Zn2(SbO4)(OH) [P-1], at 300 K
functional: ML-r²SCAN
kL (no isotope scattering): 4.2 W/m·K

orthorhombic IrSb2O5 [Pmmn, orthorhombic]
functional: ML-r2SCAN+rVV10
predicted E_gap: 0.00 eV

orthorhombic TaCoSr3O7 (010) surface [Fmm2, orthorhombic]
functional: ML-RPBE
energy of hydrogen adsorption with the revised Perdew–Burke–Ernzerhof (RPBE) functional: -0.84 eV

orthorhombic chromium orthovanadate (CrVO4) [Cmcm, orthorhombic], (110)-oriented surface, from the bulk band edges
functional: ML-HSE
ionization potential (IP): 9.67 eV

amorphous tin gallium germanium zinc oxide (Ga/(Sn+Ga+Ge+Zn) = 0.25, Ge/(Sn+Ga+Ge+Zn) = 0.08, Zn/(Sn+Ga+Ge+Zn) = 0.04)
functional: ML-r²SCAN
remark: a learned potential made the glass
static dielectric constant ε0: 13.6

Ca3MoN4 [I-42m]
functional: ML-r²SCAN
heat of formation: -1.12 eV atom⁻¹

amorphous lanthanum niobium oxide (La0.81Nb0.19O1.69)
functional: ML-r2SCAN+rVV10
remark: a learned potential made the glass
dens.: 6.01 g/cm^3

monoclinic strontium telluride (SrTe) [C2/m, monoclinic], (001)-oriented surface, from the bulk band edges
functional: ML-HSE
ionization potential (IP): 4.51 eV

junction between PbHf0.25Ti0.75O3 and K0.5Ag0.5NbO3, pseudomorphic on K0.5Ag0.5NbO3(001)
functional: an ML model of a dielectric-dependent hybrid + spin-orbit coupling
remark: this method failed a lab check
Ev(first layer) - Ev(second layer): 0.58 eV

rhombohedral Hf4RbN5 (11-20) surface [R-3m, rhombohedral]
functional: ML-r²SCAN
surface formation energy: 1.48 J m⁻²

BiSc2O5 [C2/c]
functional: ML-r2SCAN+rVV10
heat of formation: -2.82 eV atom⁻¹

amorphous boron tellurium oxide (Te/(B+Te) = 0.45)
functional: ML-r²SCAN
remark: a learned potential made the glass
static dielectric constant ε0: 11.6

junction between Al0.875Ga0.125As0.0625Sb0.9375 and In0.3125Al0.6875As0.5Sb0.5, pseudomorphic on AlSb(110)
functional: ML-HSE06 + spin-orbit coupling
remark: this method failed a lab check
Ev(first layer) - Ev(second layer): 0.10 eV

bcc Na(100)/rhombohedral InF3(10-14) interface, lattice match 2
functional: ML-r2SCAN+rVV10 with HSE06 band edges
remark: this method failed a lab check
electron Schottky barrier: -0.08 eV

Rb2LiRhH6 [P-3m1]
functional: ML-r²SCAN
conduction-band effective mass: 0.95 m_e

A-type Nd2O3(0001)/perovskite CaSnO3(010) heterointerface
functional: ML-r2SCAN+rVV10 with HSE06 band edges
remark: 4f levels left out
Ev(film) - Ev(substrate): 0.64 eV

LaRu [Pnma], (210) surface
functional: ML-r²SCAN
surface formation energy: 0.92 J m⁻²

Ni2Ga2GeO7 [P21]
functional: ML-HSE
electronic contribution to the dielectric constant: 3.71

Sn in Cu at 700 K
functional: ML-r²SCAN
grain boundary segregation free energy: -0.61 eV

Ag3Si on amorphous HfO2
functional: ML-r²SCAN
remark: a learned potential made the glass; this method failed a lab check
effective workfunction Φ_eff: 4.00 eV

KC2H3O3 bilayer
functional: ML-r2SCAN+rVV10
remark: this method failed a lab check
interlayer separation energy: 0.223 J m⁻²

rock-salt LiI(100)/cubic Ge(111) heterointerface
functional: ML-r2SCAN+rVV10 with HSE06 band edges
Ev(film) - Ev(substrate): -2.36 eV

W(110) bonded to MoSi-terminated A15-type Mo3Si(001)
functional: ML-r2SCAN+rVV10
remark: this method failed a lab check
work of separation (WoS): 4.87 J m⁻²

tetragonal Sn3Cu4Ga8AcSr6 [P-42m, tetragonal]
functional: ML-r²SCAN
plasma energy: 3.17 eV